Estimates, from a fitted model

Columns: ML-estimated band gap [eV]; ML-estimated atomic volume [Å³]; ML-estimated energy of formation [eV/atom]; ML-estimated melting point [K]
CsLi₀.₅W₁.₅O₆, 3.8 16.11 -2.25 1024
CsSmTe2, 2.2 40.1 -1.62 1565
Sr₀.₂Mg₀.₈Al₂Te₄, 2.2 31.1 -0.80 1207
Li₄CdSi₂S₇, 3.8 19.95 -1.20 1153
K₂CoAg₂S₄, 1.5 23.6 -0.69 962
Sm2Mn2GeO8, 2.0 12.29 -2.80 1804
Sr2VCuO6, 1.5 12.40 -2.48 1579
AgIn3As2Se1.6S0.4, 0.53 27.0 -0.39 1185
Sm₀.₇₅Ho₁.₂₅Se₃, 1.5 25.4 -2.12 1814
V₁.₉Zn₀.₁O₃, 0.57 10.04 -2.53 1982
BaSr₄Fe₂O₈ (space group I4/mmm, No. 139), 2.1 14.87 -2.69 1895
Ti₀.₉₇₄₄Ge₀.₀₄₀₆S₂, 0.75 19.24 -1.41 1408
O₀.₀₃Mn₁₀.₉₇Si₁₉, 0.64 12.12 -0.30 1531
KLuTeS3F2, 2.2 22.8 -1.89 940
TeClF, 2.6 24.0 -1.10 488
BiI₀.₈₂Br₀.₁₈, 0.20 38.3 -0.35 627
Ag₁.₉₃Zn₀.₉₄₀₈Hg₀.₀₃₉₂Si₁.₀₃Se₄ (space group Pc, No. 7), 2.3 23.7 -0.47 1109
Cd₃AsSe₄N, 1.5 24.1 -0.33 960
Ca₀.₁₆Cd₁.₈₄NF, 2.5 14.99 -0.94 1298
KCa₄(BiO₃)₃ (space group P2/c, No. 13), 3.2 16.75 -2.24 1405
MnCd₀.₉Hg₀.₁Te₂, 1.9 32.2 -0.48 1185
BBi, 0.75 20.4 0.45 1041
InHgTe4Ga, 1.2 32.5 -0.37 969
Ga₀.₈₅Cd₀.₅₅Sb₀.₄₅Te₀.₁₅, 0.60 25.9 -0.20 759
NiCdSe₂ (space group P3̄m1, No. 164), 0.64 20.0 -0.47 1141
Yb₂ZnS₄ (space group Fd3̄m, No. 227), 2.4 22.7 -1.79 1750
Cu₄As₂Cl₃ (space group Pa3̄, No. 205), 2.0 19.22 -0.47 759
Ce₅S₇N₅.₆₃Cl₀.₇O₄, 2.4 18.45 -1.75 1327
In0.7Ga0.3P, 1.7 23.8 -0.40 1302
Mn₀.₂₆Hg₀.₇₄S, 1.5 23.8 -0.45 1057
Ru₀.₉₄In₀.₀₆Se₁.₉₆, 0.8 17.79 -0.56 1650
Sr3Se3BrO8, 4.3 16.81 -2.08 1206